Machine-learning estimates, not calculations

Formula; System; Theory; Remark; (−/3−) transition level above the valence band [eV]
ferroelectric orthorhombic HfO₂; lanthanum-cadmium pair (La_Hf–Cd_Hf); ML-estimated HSE06; shallow levels aren't counted; 1.56